Surrogate-model predictions

Crystal  Symmetry  System  Theory  Remark  Result
rutile SnO2  -  Zn_Sn substitutional defect directly beside an extra Co atom between lattice sites  estimated HSE06  -  binding energy evaluated at mid-gap 2.74 eV
wurtzite GaN  -  complex of one Mn atom in an interstitial position and a single F interstitial at nearest-neighbour separation  ML-estimated HSE06  -  neutral-state association energy 2.67 eV
polar orthorhombic HfO2  -  Ti on Hf's site next to W on Hf's site  ML-estimated HSE06  shallow levels aren't counted  (+2/+1) level measured from the valence band maximum 3.1 eV
baddeleyite (ZrO2)  -  Mg_Zr-Co_i pair  estimated HSE06  shallow levels aren't counted  transition level above valence band (-1/-2) 4.35 eV
α-quartz SiO2  P3221  single B atom replacing Si as a nearest neighbour of As occupying one Si site  ML-estimated HSE06  shallow levels aren't counted  +1/0 thermodynamic level (from VBM) 0.73 eV
bixbyite In2O3  Ia-3  B at a site normally held by In directly beside substitutional N on the O site  estimated HSE06  -  association energy for B_In(0) + N_O(+1) → B_In–N_O(+1) 1.27 eV
quartz-type GeO2  -  Be on Ge's site next to Ti on Ge's site  surrogate HSE06  shallow levels aren't counted  +1/0 level relative to the VBM 0.86 eV
BAs  -  Re_B-V_B pair [+2], zinc-blende  ML-predicted r2SCAN  -  migration barrier 3.59 eV
ZrSiO4  I41/amd  Y_Zr-Zn_Si complex  ML-predicted HSE06  shallow levels aren't counted  thermodynamic charge transition level (+1/0) from the valence band 0.25 eV
sapphire (Al2O3)  -  Re_Al-V_O pair  surrogate HSE06  shallow levels aren't counted  -2/-3 thermodynamic level (from VBM) 7.96 eV
fcc Ag  -  vacancy-mediated Cu_Ag (V_Ag partner)  surrogate r2SCAN  -  migration enthalpy 0.61 eV
CaF2  Fm-3m  Be_Ca substitution next to a fluorine atom at an interstitial site  surrogate HSE06  shallow levels aren't counted  0/-1 charge-state transition energy above the VBM 2.17 eV
wurtzite BeO  P63mc  complex of arsenic at an oxygen site and rhenium replacing a beryllium atom  ML-predicted HSE06  -  energy released by the reaction As_O(-1) + Re_Be(-3) → As_O–Re_Be(-4) -0.23 eV
bulk 2H-MoS2  -  calcium on the molybdenum site next to a Re_Mo substitution  ML-estimated HSE06  -  binding energy for E_F pinned at mid-gap 0.98 eV
fluorite CeO2  -  B_Ce-I_O pair  ML-HSE06  -  binding energy associated with B_Ce(+1) + I_O(+1) → B_Ce–I_O(+2) 2.93 eV
wurtzite ZnO  -  Cu on Zn's site next to Hf on Zn's site  surrogate HSE06  shallow levels aren't counted  (+2/+1) level measured from the valence band maximum 1.87 eV
zinc-blende GaP  -  La on the Ga sublattice in the first coordination shell of In substituting for Ga  ML-estimated HSE06  -  Fermi-level-dependent binding energy at mid-gap -0.03 eV
cubic diamond (C)  -  defect pair of Mg at a substitutional site and vanadium in an interstitial position  ML-estimated DFT-HSE06  shallow levels aren't counted  transition level above valence band (+2/+1) 0.96 eV
wurtzite AlN  -  one As atom in place of a host N atom next to the Al_N substitutional defect  estimated HSE06  -  defect-pair binding energy for Al_N(+1) + As_N(0) → Al_N–As_N(+1) 1.06 eV
GaAs  -  interstitial vanadium diffusion, q=+3  ML-r²SCAN  -  migration barrier 1.41 eV
InGaAs2  P-4m2  migration of interstitial yttrium, ordered zinc-blende, charge +3  ML-estimated r2SCAN  -  rate-limiting migration barrier 1.22 eV
c-Si  -  nearest-neighbour configuration of a single Zn atom replacing Si and the Mn interstitial  ML-HSE06  -  pair binding energy for a Fermi level at the valence band's top 1.71 eV
HfZrO4  Pc  magnesium replacing a zirconium atom next to a vacancy on the zirconium site, an ordered alloy  estimated HSE06  -  binding energy of the complex formed via Mg_Zr(-1) + v_Zr(0) → Mg_Zr–v_Zr(-1) 1.24 eV
MgO  Fm-3m  interstitial Bi diffusion, rock-salt, charge +1  estimated r2SCAN  -  kinetic barrier to long-range diffusion 1.1 eV